Estimates from a network trained on simulations for known or invented materials (not calculations):

## Ta3C2 (R3m), C migration by the vacancy mechanism, path: the easiest
ML-r2SCAN on a learned potential's paths results
migration barrier: 3.7 eV

## Y2NiCa3 (R-3m)
ML-r2SCAN results
predicted band gap: 0.0 eV